Formula & Symmetry & Functional & Excess of the least direct gap over the band gap by DD-r2SCANH [eV] \\
\hline
SiGeN2O & Pmma & ML-DD-r2SCANH & 0.011 \\
LiAlSiTe4 & I-4 & ML-DD-r2SCANH with spin-orbit coupling & 0.430 \\
SrCr₃Cd₃MoO₁₆ & Fmm2, #42 & ML-DD-r2SCANH with spin-orbit coupling & 0.021 \\
Ba₂OSe & P4/nmm, #129 & ML-DD-r2SCANH with spin-orbit coupling & 0.009 \\
Ca3BeCdH2O5 & P1 & ML-DD-r2SCANH with spin-orbit coupling & 0.233 \\
Ti₂CoHgO₆ & I4mm, #107 & ML-DD-r2SCANH with spin-orbit coupling & 0.135 \\
Al2SiO5 & Cmcm & ML-DD-r2SCANH & 0.087 \\
CuAlCr₄Se₈ & F-43m, #216 & ML-DD-r2SCANH with spin-orbit coupling & 0.071 \\
Cs3KTc2N6 & C2/m & ML-DD-r2SCANH with spin-orbit coupling & 0.047 \\
Ba₃Sr₂Mg₄Se₂S₇ & R3m, #160 & ML-DD-r2SCANH with spin-orbit coupling & 0.061 \\
CuMg₂YTe₄ & I-42m, #121 & ML-DD-r2SCANH with spin-orbit coupling & 0.144 \\
BeWO₄ & F-43m, #216 & ML-DD-r2SCANH with spin-orbit coupling & 0.050 \\
CaCoRhO₄ & Pnma, #62 & ML-DD-r2SCANH with spin-orbit coupling & 0.014 \\
AgBiSeS & R3m & ML-DD-r2SCANH with spin-orbit coupling & 0.412 \\
NaTaO₂ & R3m, #160 & ML-DD-r2SCANH with spin-orbit coupling & 0.057 \\
Cu2ZnTiTe4 & P-42m & ML-DD-r2SCANH with spin-orbit coupling & 0.280 \\
Cd3Te2Se & P3m1 & ML-DD-r2SCANH with spin-orbit coupling & 0.002 \\
BaI₂ & P4₂/mnm, #136 & ML-DD-r2SCANH with spin-orbit coupling & 0.007 \\
CsPtWO₄(AsO₄) & P3, #143 & ML-DD-r2SCANH with spin-orbit coupling & 0.020 \\
Ba4Ge2RuSe2S & I-42d & ML-DD-r2SCANH with spin-orbit coupling & 0.065 \\
Sr₃Ga₃N₅ & C2/c, #15 & ML-DD-r2SCANH with spin-orbit coupling & 0.000 \\
Na3BiO3 & R3c & ML-DD-r2SCANH with spin-orbit coupling & 0.036 \\
Li3Y2BiSe6 & C2/m & ML-DD-r2SCANH with spin-orbit coupling & 0.259 \\
Rb2CO3 & Cmce & ML-DD-r2SCANH with spin-orbit coupling & 0.043 \\
Mg₂Cd₂TeSe₃ & C2, #5 & ML-DD-r2SCANH with spin-orbit coupling & 0.001 \\
TlAuGa₂O₄ & P-6m2, #187 & ML-DD-r2SCANH with spin-orbit coupling & 1.107 \\
Na₂Ti₆O₁₃ & C2/m, #12 & ML-DD-r2SCANH & 0.043 \\
Si₃C₂S₂ & P4₂/nmc, #137 & ML-DD-r2SCANH with spin-orbit coupling & 0.030 \\
Ca2AlAsO6 & P21/c & ML-DD-r2SCANH with spin-orbit coupling & 0.022 \\
Li₂SeCl₆ & P-31m, #162 & ML-DD-r2SCANH with spin-orbit coupling & 0.024 \\
InGa₃Cu₂SeS₆ & Pm, #6 & ML-DD-r2SCANH with spin-orbit coupling & 0.002 \\